Machine-learning estimates, not calculations

formula  space group  system  functional  remark  result
HfO2  Pca21  first-neighbour pair formed by the Na_Hf substitutional defect and the S-on-O substitution  ML-HSE06  -  binding energy associated with Na_Hf(-1) + S_O(+4) → Na_Hf–S_O(+3) 4.37 eV
4H-SiC  -  Ta on the C site paired with a C vacancy in the -2 charge state  ML-predicted r2SCAN  -  migration barrier 4.14 eV
wurtzite GaN  -  Nb substituting for Ga paired with an extra, interstitial Li atom  ML-estimated HSE06  -  defect-pair binding energy for Nb_Ga(+2) + Li_i(+1) → Nb_Ga–Li_i(+3) -0.79 eV
wurtzite AlN  -  nearest-neighbour configuration of P occupying one N site and substitutional C on the N site  estimated HSE06  shallow levels aren't counted  ε(0/-1) referenced to the valence band edge 2.16 eV
α-Al2O3  R-3c  Li on Al's site next to interstitial O  surrogate HSE06  shallow levels aren't counted  transition level for -1/-2 relative to the VBM 2.45 eV
HfZrO4  Pc  complex of Zn replacing a Hf atom and a V_Hf vacancy, an ordered alloy  ML-HSE06  shallow levels aren't counted  energy of the -4/-6 transition below the conduction band bottom 3.23 eV
beta-Ga2O3  -  1NN complex of a single Ge atom replacing Ga with the Cu-on-Ga substitution  surrogate HSE06  -  binding energy with the Fermi level at the conduction band's bottom 0.92 eV
monoclinic ZrO2  -  substitutional Ta on the Zr sublattice paired with a Cu atom at an interstitial site  ML-HSE06  -  energy lowering upon pairing, Ta_Zr(+1) + Cu_i(+2) → Ta_Zr–Cu_i(+3) -0.28 eV
h-BN  P63/mmc  As_B-H_i pair  ML-HSE06  shallow levels aren't counted  thermodynamic 0/-1 level above the valence band 4.48 eV